Estimates, from a fitted model

Each compound, then its ML-estimated fundamental gap [eV]
LiCd4Sb3 is 0.27
Cr0.99Y0.01O3 is 1.41
Ce3AgSnTe7 is 0.84
CdCu2(PS3)2 is 2.41
CaCu3Zr4O12 is 2.10
Cs3N (Pm-3m, no. 221) is 1.12
Rb0.06Cs2.94Sb2I9 (P-3m1, no. 164) is 2.00
Pb0.95Sr0.05S is 0.56
NaNiPO4 is 4.58
Ca2GeSe4 is 2.08
Zn4SnAs4 is 0.74
Na4ZnGa2Si2Te8 is 1.45
KSiSeP is 2.38
ZnSb2Te2Cl4 is 1.90
In0.4Ga0.6CuSe0.12S1.88 is 1.89
SnZr0.8Ti0.2Se3 is 0.86
RbH2(ClO3)3 is 7.87
YAgSeO is 2.22
Cu2CdGe0.8Sn0.2Se4 is 1.17
GaLi0.8Na0.2Se2 is 3.03
AgNaCdGeS4 is 2.44
Pr3Ir5O12 is 1.17
Ho0.85Fe0.15ScO3 is 3.31
La2SmCoIO5 is 2.35
MgCdP4H4O10 is 5.99
CsMg1.06W0.94O6 is 3.65
SrCdSnS4 is 2.63
Y1.65In0.35O3 is 4.87
Yb2TeO2 is 1.73
Cs3Hg3Ge2As3Se13 is 1.94
CsTi0.17W1.83O6 is 3.24
Tl2S2Te2O11 is 3.99